Estimates, from a fitted model

compound | ML-estimated heat of formation [eV/atom]
TlPH₆: 0.15
BVO4: -2.42
Pt₄W (I4/m): -0.21
Tl₂PbI₂O₄: -0.79
H₀.₂Zr₀.₈N₀.₉₆: -1.68
KRu(SO₄)₂: -1.59
Rb2KNdCl6: -2.42
Ti₂Pt: -0.71
Fe₁.₃₁Cr₀.₆₉O₃: -1.96
Cs9CrAs4: -0.49
Rb6Al2Cu3Br18: -1.45
Na₃Tl₂Fe₃F₁₄: -2.57
Li₂TeCl₆: -1.28
TbFeCl₆: -1.78
H₂Li₂O₅Te: -1.56
Fe₂(HSmO₃)₃: -2.49
SrIr₃: -0.21
H₂Mn: -0.12
Zr2Sn: -0.66
Li3InSb2: -0.51
Cd₂SbHO₅: -1.46
Ag₁₂In₄O₁₃: -0.75
Sr3PrBr9: -2.40
Zn5CoO: -0.48
Sb₂S: -0.18
SmZn3: -0.39
BiO (P-3m1): -1.01
Pd3Mo (Pmmn): -0.09
Sr3B2N4: -1.22
MnAlPd2: -0.67
Bi2S6O3: -0.58
Ho2Tl: -0.45